Machine-learning estimates, not calculations

Crystal & Method & Remark & Result \\
\hline
P-1 HfZrO4(001) [baddeleyite (001)] on Fm-3m Cs2ZrCl6(100) & estimated r2SCAN+rVV10 & - & ideal work of separation (W_sep) 0.3 J m⁻² \\
TbTe(100) deposited on Ge(100) & estimated r2SCAN+rVV10 & this method failed a lab check: work of separation & ideal work of separation (W_sep) 1.1 J m⁻² \\
Cmcm ScSi(010) on Pmn21 WTe2(001) & estimated r2SCAN+rVV10 & - & ideal work of separation (W_sep) 1 J m⁻² \\
film of Co(0001) on B-terminated aluminium diboride-type AlB2(0001) & estimated r2SCAN+rVV10 & this method has passed no lab check, and failed one on pairs that react & separation work 4.2 J m⁻² \\
film of Tl(0001) on B-terminated aluminium diboride-type ScB2(0001) & estimated r2SCAN+rVV10 & this method has passed no lab check, and failed one on pairs that react & separation work 2 J m⁻² \\
PbI2(0001) [4H polytype] deposited on Mg3Sb2(0001) & estimated r2SCAN+rVV10 & - & ideal work of separation (W_sep) 0.3 J m⁻² \\
Be(10-10) deposited on Co2Al9(001) & estimated r2SCAN+rVV10 & - & ideal work of separation (W_sep) 3 J m⁻² \\
Au(110) deposited on LiB3O5(100) & estimated r2SCAN+rVV10 & this method failed a lab check: work of separation & ideal work of separation (W_sep) 0.6 J m⁻² \\